Rough figures, taken from calculations and perturbed at random

4H-carborundum, H interstitial defect paired with a Si vacancy defect | approximate HSE (remark: v_Si–H_i can rearrange into a lower defect; v_Si can rearrange into a lower defect) | E_bind for Vac_Si⁻² + Hᵢ⁻¹ -> (Vac_Si-Hᵢ)⁻³ (isolated defects minus complex) 3.73 eV
monoclinic hafnium zirconate (Pc), H hopping between interstitial positions, ordered ferroelectric, q=-1 | approximate r²SCAN | migration energy barrier along the [0 0 1] direction 0.77 eV